# A fitted model's guesses for known or invented materials (not calculations)

1. GaInTe3 (P-31m, #162), (2-1-11) surface: ML-RPBE E_ads(H) from RPBE 0.35 eV
2. Ba3La2Y2Lu2MoO16 (Cm): ML-r²SCAN electron effective mass m* 6.3 m0